formula  symmetry  method  refractive index
Sr4Ta2GaN7  Ccc2  ML-HSE  2.24
Ca3In2P4  Pnnm  ML-HSE  2.90
InGaSb2  Pna21  ML-r2SCAN and r2SCAN+rVV10  3.90
KYHgSe3  Cmcm  ML-HSE  2.40
CaLaFeNbO6  Pc  ML-HSE  2.16
ZnYCuSeS2  Cmcm  ML-r²SCAN  2.59
ZnTe2O6  Cmcm  ML-r2SCANh, of the electrons alone, at long wavelengths  2.09
Al3TlInGa3As8  Pnma  ML-r²SCAN  3.40